Task: estimate the ML-HSE06 result for a (012)-oriented surface of NaNb3O8 (sodium triniobate) (space group Pmmn) (from the bulk band edges).
Answer: E_vac − E_VBM 8.60 eV